Properties predicted by machine learning for known or invented materials (not simulated directly)

alpha-CaSiN2, S_N by ML-HSE (remark: further charges may be stable) => transition level above valence band (+1/0) 3.89 eV